Estimated by a model fitted to DFT

Calculations on interstitial Fe next to interstitial Fe in C (Fd-3m) with estimated HSE06 hybrid DFT yield a pairing energy for neutral defects (isolated defects minus complex) of 1.87 eV.
With surrogate HSE06 hybrid DFT, we obtain for P on Ge's site next to interstitial C in zinc-blende SiGe (F-43m) (an ordered alloy) a pairing energy for neutral defects (isolated defects minus complex) of 1.17 eV.
With ML-HSE06 hybrid DFT, we obtain for the Sr–vacancy pair moving on the Ga sublattice in Ga₂O₃ (gallium oxide) (C2/m, No. 12) (β-phase, charge state -4) a migration barrier of 2.27 eV.
With ML-estimated HSE06 hybrid DFT, we obtain for a Sn atom occupying a Zr lattice site complexed with a Cd atom occupying a Zr lattice site in monoclinic zirconia (P2₁/c, No. 14) a pairing energy for Fermi level at the host's own trapped hole's level (isolated defects minus complex) of 0.11 eV.
Calculations on a Li interstitial defect complexed with a F atom occupying a N lattice site in GaN (gallium nitride) with ML-predicted HSE06 hybrid DFT (remark: shallow levels aren't counted) yield a (3+/+) thermodynamic transition level above the valence band edge of 1.96 eV.
With estimated HSE06 hybrid DFT, we obtain for Cuᵢ diffusion in CdTe (cadmium telluride) (charge state 0) a migration barrier of 0.35 eV.
With surrogate HSE06 hybrid DFT, we obtain for a Be atom occupying a Ga lattice site complexed with a Be atom occupying a Ga lattice site in GaP (gallium phosphide) a pairing energy for Be(Ga)′ + Be(Ga)′ ⇌ (Be(Ga)-Be(Ga))′′ (isolated defects minus complex) of -0.4 eV.
Calculations on B on Ga's site next to interstitial Cl in zinc-blende GaAs (F-43m) with ML-predicted HSE06 hybrid DFT yield a pairing energy for B(Ga)× + Clᵢ• ⇌ (B(Ga)-Clᵢ)• (isolated defects minus complex) of 0.42 eV.